monolayer SnS on VN(100) by ML-r2SCAN+rVV10 with HSE06 band edges (remark: this method failed a lab check) → Schottky barrier height for electrons 0.60 eV
W(100)/single-layer BiOI by ML-r2SCAN+rVV10 with HSE06 band edges (remark: this method failed a lab check) → Schottky barrier height for electrons -0.70 eV
Pd(100)/single-layer SnO by ML-r2SCAN+rVV10 with HSE06 band edges (remark: this method failed a lab check) → Schottky barrier height for electrons 2.08 eV
monolayer antimonene on IrO2(110) by ML-r2SCAN+rVV10 with HSE06 band edges (remark: this method failed a lab check) → Schottky barrier height for electrons 0.81 eV